{"compound": "beryllium oxide (11−20) covered by ruthenium(0001)", "method": "ML-r²SCAN+rVV10 with HSE06 band edges", "n-type Schottky barrier height [eV]": 5.32}
{"compound": "Ta2PtSe6 (2L)", "method": "ML-r²SCAN+rVV10", "remark": "this method failed a lab check", "ideal work of separation [J/m²]": 0.343}
{"compound": "LiSbO2 (2L)", "method": "ML-r²SCAN+rVV10", "remark": "this method failed a lab check", "ideal work of separation [J/m²]": 0.275}
{"compound": "orthorhombic Ir5BaB3", "space_group": "Pnma", "method": "ML-r2SCAN", "intrinsic resistivity at 300 K [μΩ·cm]": 57}
{"compound": "Tm2Rh3Si", "space_group": "P63/mmc", "system": "(10-10) surface", "method": "ML-RPBE", "energy of sulfur adsorption with the revised Perdew–Burke–Ernzerhof (RPBE) functional [eV]": -2.73}
{"compound": "tetragonal MnTi2Si2(201) surface", "space_group": "P4/mbm", "method": "ML-r2SCAN", "hydrogen adsorption energy calculated with the r²SCAN functional [eV]": -0.92}
{"compound": "rhombohedral Ga4MgC5", "space_group": "R-3m", "system": "Ga vacancy (V_Ga), Δμ at the growth limit of lowest defect ΔH_f", "method": "ML-r²SCAN with HSE06 band edges", "remark": "further charges may be stable", "defect formation energy at mid-gap [eV]": 2.63}
{"compound": "Ti0.8B0.2O1.9 on a monolayer molybdenum disulfide substrate", "method": "ML-r²SCAN with hybrid band edges", "remark": "a learned potential made the glass; this method failed a lab check", "barrier height for electrons going from the semiconductor to the insulator [eV]": 0.57}
{"compound": "orthorhombic BiRbO3", "space_group": "Pnma", "system": "neutral O vacancy (V_O), oxygen chemical potential at its upper limit", "method": "ML-r2SCAN", "formation energy [eV]": 0.87}
{"compound": "β-Al0.25In0.25Ga1.5O3/β-(In0.125Ga0.875)2O3 heterojunction, pseudomorphic on β-Al0.5Ga1.5O3(010)", "method": "an ML model of a dielectric-dependent hybrid+SOC", "remark": "this method failed a lab check", "barrier height for electrons going from the first layer to the second layer [eV]": -0.23}
{"compound": "Li3LaN2", "space_group": "I-42d", "system": "(110) surface", "method": "ML-r2SCAN", "ionization energy [eV]": 2.63}
{"compound": "triclinic C8H15ClFNO4", "space_group": "P-1", "method": "ML-HSE06", "predicted VBM–CBM gap [eV]": 6.29}
{"compound": "triclinic HgAg2SiSe4", "space_group": "P1", "method": "ML-r2SCAN", "predicted VBM–CBM gap [eV]": 0.78}
{"compound": "tetragonal Ga2ZnSe4", "space_group": "I-4", "system": "Ga self-interstitial (Ga_i)", "method": "ML-r²SCAN with HSE06 band edges", "remark": "further charges may be stable", "charge-state transition level (0/+) referenced to the VBM [eV]": 2.50}
{"compound": "FeCo4", "space_group": "C2/c", "system": "(010) surface", "method": "ML-r2SCAN", "work function [eV]": 4.83}
{"compound": "cubic AlCu3", "space_group": "Fm-3m", "system": "neutral Cu vacancy (V_Cu), copper chemical potential at its upper limit", "method": "ML-r2SCAN", "formation energy [eV]": 0.53}
{"compound": "orthorhombic GaVGe(010) surface", "space_group": "Cmcm", "method": "ML-r2SCAN", "work function [eV]": 4.32}
{"compound": "Ag6SbF12", "space_group": "R-3", "method": "ML-r2SCAN", "plasma energy [eV]": 0.52}
{"compound": "Os3Al on amorphous Al2O3", "method": "ML-r2SCAN", "remark": "a learned potential made the glass; this method failed a lab check", "effective work function (EWF) [eV]": 4.23}
{"compound": "trigonal WAlO5", "space_group": "P-3", "system": "W self-interstitial (W_i)", "method": "ML-DD-RSH-CAM", "remark": "further charges may be stable", "charge-state transition level (-/0) referenced to the VBM [eV]": 4.44}
{"compound": "triclinic GaCo4Mg2YCa6Li2Si8O32", "space_group": "P1", "method": "ML-r2SCAN", "predicted VBM–CBM gap [eV]": 1.94}
{"compound": "germanium/ZnCdS (50% Zn) heterojunction, pseudomorphic on GaAs(110)", "method": "ML-HSE06+SOC", "remark": "this method failed a lab check", "barrier height for holes going from the first layer to the second layer [eV]": 2.08}
{"compound": "InAlAs (81.25% In)/In0.875Al0.125As0.75P0.25 heterojunction, pseudomorphic on In0.875Al0.125As(001)", "method": "ML-HSE06+SOC", "remark": "this method failed a lab check", "barrier height for holes going from the first layer to the second layer [eV]": 0.04}
{"compound": "orthorhombic Ru2ScHoB4", "space_group": "Pmn2_1", "method": "ML-r2SCAN", "plasma energy [eV]": 2.44}